Calculated results with some random noise added

We ran approximate HSE06 on C on O's site next to Nb on Hf's site in monoclinic HfO2 (P21/c) and found that its pair binding energy (isolated defects minus complex) for neutral pair from neutral constituents is 2.14 eV.
We ran approximate HSE06 on the Ga–Hf complex (Ga_Al–Hf_Al) in alpha-Al2O3 (R-3c, rhombohedral) (remark: some electrons of Ga_Al–Hf_Al(-3) may be the host's own; some electrons of Ga_Al(-2) may be the host's own) and found that its pair binding energy (isolated defects minus complex) for (Ga_Al–Hf_Al)³⁻ from Ga_Al²⁻ + Hf_Al⁻ is 0.61 eV.
When Ga on Zr's site next to N on O's site in monoclinic ZrO2 (P21/c) is calculated with approximate HSE06, the pair binding energy (isolated defects minus complex) for Fermi level in the middle of the gap is -0.08 eV.